# Values estimated by a neural network for possibly hypothetical materials

- amorphous Na50Al28Si22 oxide: ML-r2SCAN with HSE06's shift (remark: a learned potential made the glass; this method failed a lab check) predicted Tauc optical gap 5.01 eV